Estimated by a model fitted to DFT

zinc blende SiC, Sr_C-P_Si / ML-estimated HSE06 hybrid DFT (remark: shallow levels aren't counted) / (+2/+1) double donor level above the valence band 0.49 eV
rhombohedral AlLaO3, Li_i-Be_i / estimated HSE06 hybrid DFT (remark: shallow levels aren't counted) / (+3/+1) transition level above the valence band 4.46 eV